ML-r²SCAN, quasi-harmonic to first order predicts that Cu₂Li₂NaO₄ (P1̄, #2) has a mean linear thermal expansion coefficient at 300 K from r2SCAN of 17.3 ppm/°C. ML-r²SCAN, quasi-harmonic to first order predicts that Li₄P₂S₆ (P3̄m1, #164) has a mean linear thermal expansion coefficient at 300 K from r2SCAN of 26.6 ppm/°C. ML-r²SCAN gives TiFe6Al5 (Immm) an average linear thermal expansivity at T = 300 K of 10.8 ppm/°C. ML-r²SCAN, quasi-harmonic to first order predicts that K3RaCl3O12F (I4/mcm) has a mean linear thermal expansion coefficient at 300 K from r2SCAN of 30.2 ppm/°C. ML-r²SCAN, quasi-harmonic to first order predicts that Al₄U₂Ta₃ (P4₁2₁2, #92) has a mean linear thermal expansion coefficient at 300 K from r2SCAN of 8.0 ppm/°C. ML-r²SCAN, quasi-harmonic to first order predicts that Ru₃CoNb₆Sc₅Mg₆Hf₉ (Pm, #6) has a mean linear thermal expansion coefficient at 300 K from r2SCAN of 8.5 ppm/°C. ML-r²SCAN, quasi-harmonic to first order predicts that Ni₄GeAs₁₅Pd₁₂ (Imm2, #44) has a mean linear thermal expansion coefficient at 300 K from r2SCAN of 10.3 ppm/°C. ML-r²SCAN, quasi-harmonic to first order gives ZrGe6Mo (R3m) a mean linear thermal expansion coefficient at 300 K from r2SCAN of 9.3 ppm/°C. ML-r²SCAN, quasi-harmonic to first order gives Cr₂Ta₇Y₃Ge (R3̄m, #166) a mean linear thermal expansion coefficient at 300 K from r2SCAN of 7.4 ppm/°C. ML-r²SCAN, quasi-harmonic to first order gives Al₂InY₂ (Cmmm, #65) a mean linear thermal expansion coefficient at 300 K from r2SCAN of 12.2 ppm/°C. ML-r²SCAN, quasi-harmonic to first order gives VTa₁₉Zr₉C₂₄N (P3m1, #156) a mean linear thermal expansion coefficient at 300 K from r2SCAN of 5.6 ppm/°C. ML-r²SCAN predicts that GaTa₂C (P6₃/mmc, #194) has an average linear thermal expansivity at T = 300 K of 6.6 ppm/°C. ML-r²SCAN, quasi-harmonic to first order gives Ti₃CaN₄ (R3̄m, #166) a mean linear thermal expansion coefficient at 300 K from r2SCAN of 9.1 ppm/°C. ML-r²SCAN, quasi-harmonic to first order predicts that C₇H₉ClN₄O (P2₁, #4) has a mean linear thermal expansion coefficient at 300 K from r2SCAN of 22.5 ppm/°C. ML-r²SCAN, quasi-harmonic to first order gives La4AgAu3 (Pm) a mean linear thermal expansion coefficient at 300 K from r2SCAN of 12.6 ppm/°C. ML-r²SCAN predicts that Ga2ZrO5 (P-1) has an average linear thermal expansivity at T = 300 K of 6.9 ppm/°C. ML-r²SCAN, quasi-harmonic to first order predicts that Mn₄Sc₂Te₂O₁₅ (Pnnm, #58) has a mean linear thermal expansion coefficient at 300 K from r2SCAN of 5.6 ppm/°C. ML-r²SCAN, quasi-harmonic to first order gives AlLa₅Si₂ (I4/mcm, #140) a mean linear thermal expansion coefficient at 300 K from r2SCAN of 11.7 ppm/°C. ML-r²SCAN, quasi-harmonic to first order gives Fe₁₄Nb₇Y₃SiC₁₄ (C2/m, #12) a mean linear thermal expansion coefficient at 300 K from r2SCAN of 6.2 ppm/°C. ML-r²SCAN, quasi-harmonic to first order gives CuSrNa (P3̄m1, #164) a mean linear thermal expansion coefficient at 300 K from r2SCAN of 25.9 ppm/°C. ML-r²SCAN, quasi-harmonic to first order predicts that TlRh₂Sm₅ (I4/mcm, #140) has a mean linear thermal expansion coefficient at 300 K from r2SCAN of 14.1 ppm/°C. ML-r²SCAN predicts that PtIrSb₄ (P2₁/c, #14) has an average linear thermal expansivity at T = 300 K of 8.1 ppm/°C. ML-r²SCAN+rVV10, quasi-harmonic to first order gives InCd₂Al₄NaTe₁₀ (I4/mcm, #140) a mean linear thermal expansion coefficient at 300 K from r2SCAN of 13.0 ppm/°C. ML-r²SCAN, quasi-harmonic to first order gives GdFe3SnO7 (I-4m2) a mean linear thermal expansion coefficient at 300 K from r2SCAN of 7.9 ppm/°C. ML-r²SCAN, quasi-harmonic to first order predicts that Re₃VTi₅N₁₁ (I4/m, #87) has a mean linear thermal expansion coefficient at 300 K from r2SCAN of 6.4 ppm/°C. ML-r²SCAN+rVV10, quasi-harmonic to first order predicts that Rb2BeF4 (Fd-3m) has a mean linear thermal expansion coefficient at 300 K from r2SCAN of 26.5 ppm/°C. ML-r²SCAN, quasi-harmonic to first order predicts that WTa₆N₇ (P6̄, #174) has a mean linear thermal expansion coefficient at 300 K from r2SCAN of 4.5 ppm/°C. ML-r²SCAN, quasi-harmonic to first order predicts that IrNi₄Ru (P4/mmm, #123) has a mean linear thermal expansion coefficient at 300 K from r2SCAN of 9.3 ppm/°C. ML-r²SCAN, quasi-harmonic to first order predicts that PtCo (Pm3̄m, #221) has a mean linear thermal expansion coefficient at 300 K from r2SCAN of 12.0 ppm/°C. ML-r²SCAN predicts that GaB₃O₆ (P1̄, #2) has an average linear thermal expansivity at T = 300 K of 6.5 ppm/°C. ML-r²SCAN gives Fe3NiRe8 (Pm-3m) an average linear thermal expansivity at T = 300 K of 6.1 ppm/°C. ML-r²SCAN+rVV10 predicts that MgSe (P4/nmm, #129) has an average linear thermal expansivity at T = 300 K of 14.0 ppm/°C.